Properties predicted by machine learning for real and hypothetical materials (not simulated directly):

We ran ML-r2SCAN meta-GGA on Hf$_6$CoSb$_2$ (#189) and found that its resistivity at 300 K is 51 μΩ cm.